Machine-learning estimates, not calculations

Q: What does ML-estimated r2SCAN+rVV10 give for cubic TiC(100) on rock-salt GdSb(100)?
A: The work of separation (WoS) is 1.97 J/m².

Task: estimate the ML-estimated r2SCAN+rVV10 result for hexagonal NbAu2(11-20) on triclinic Nb2Se9(001) (remark: this method failed a lab check: work of separation).
Answer: work of separation (WoS) 1.78 J/m²

Q: What does ML-estimated r2SCAN+rVV10 give for hexagonal NiSb(10-11) on tetragonal GeO2(110) (remark: this method failed a lab check: work of separation)?
A: The work of separation (WoS) is 1.14 J/m².

Task: estimate the ML-estimated r2SCAN+rVV10 result for cubic LaSn3(110) on fcc Pt(110).
Answer: work of separation (WoS) 3.81 J/m²

Task: estimate the ML-estimated r2SCAN+rVV10 result for orthorhombic Ni3B(010) on cubic TiRu(110).
Answer: work of separation (WoS) 5 J/m²

Task: estimate the ML-estimated r2SCAN+rVV10 result for cubic YPd3(111) on rock-salt MgO(100) (remark: this method failed a lab check: work of separation).
Answer: work of separation (WoS) 1.07 J/m²

Q: What does ML-estimated r2SCAN+rVV10 give for hexagonal Sc5Si3(10-10) on cubic Ta3Al2C(110)?
A: The work of separation (WoS) is 3.1 J/m².

Q: What does ML-estimated r2SCAN+rVV10 give for β-Mn-type Mo3Al2C(100) on hexagonal TiB2(10-12)?
A: The work of separation (WoS) is 4.46 J/m².

Task: estimate the ML-estimated r2SCAN+rVV10 result for Co(0001) on top of V-terminated 211 MAX-type V2AlC(0001) (remark: this method has passed no lab check, and failed one on pairs that react).
Answer: interfacial cleavage energy 5.19 J/m²

Task: estimate the ML-estimated r2SCAN+rVV10 result for hexagonal Hf(10-10) on tetragonal BaMoO4(101) (remark: this method failed a lab check: work of separation).
Answer: work of separation (WoS) 1.65 J/m²

Task: estimate the ML-estimated r2SCAN+rVV10 result for P63/mmc Be(10-10) on Cmcm BaPd(010).
Answer: work of separation (WoS) 1.41 J/m²

Q: What does ML-estimated r2SCAN+rVV10 give for I4/mmm MoSi2(110) on P-6m2 ZrTe(11-20)?
A: The work of separation (WoS) is 2.3 J/m².

Q: What does ML-estimated r2SCAN+rVV10 give for Fm-3m Co(111) on Fm-3m AcH2(111)?
A: The work of separation (WoS) is 2.3 J/m².

Q: What does ML-estimated r2SCAN+rVV10 give for trigonal NiTe2(0001) on hexagonal Zn(0001)?
A: The work of separation (WoS) is 0.73 J/m².

Task: estimate the ML-estimated r2SCAN+rVV10 result for cubic La(111) on cubic ScPd3(111).
Answer: work of separation (WoS) 2.95 J/m²

Task: estimate the ML-estimated r2SCAN+rVV10 result for hexagonal SrPd5(11-21) on orthorhombic Nb3B4(001).
Answer: work of separation (WoS) 3.89 J/m²

Q: What does ML-estimated r2SCAN+rVV10 give for Pm-3m MgAg(110) on Im-3m Ta(100)?
A: The work of separation (WoS) is 2.61 J/m².

Q: What does ML-estimated r2SCAN+rVV10 give for P6422 TaSi2(0001) on R-3m BaTiF6(11-20) (remark: this method failed a lab check: work of separation)?
A: The work of separation (WoS) is 0.76 J/m².

Task: estimate the ML-estimated r2SCAN+rVV10 result for Fm-3m TaN(100) on P42/mnm IrO2(101).
Answer: work of separation (WoS) 4.19 J/m²

Q: What does ML-estimated r2SCAN+rVV10 give for Pnma Pd3B(001) on P63/mmc Ti2GaN(10-10)?
A: The work of separation (WoS) is 2.38 J/m².

Q: What does ML-estimated r2SCAN+rVV10 give for orthorhombic NiGe(001) on orthorhombic AlInN2(110) [wurtzite (10-10)] (remark: this method failed a lab check: work of separation)?
A: The work of separation (WoS) is 2.59 J/m².

Q: What does ML-estimated r2SCAN+rVV10 give for Pnma ThSe2(100) on Cmce P(010)?
A: The work of separation (WoS) is 0.2 J/m².

Task: estimate the ML-estimated r2SCAN+rVV10 result for orthorhombic PtGe(011) on orthorhombic Y4C5(100).
Answer: work of separation (WoS) 2.15 J/m²

Q: What does ML-estimated r2SCAN+rVV10 give for P4/mmm CoPt(100) on P42/mnm MgH2(110) (remark: this method failed a lab check: work of separation)?
A: The work of separation (WoS) is 2.47 J/m².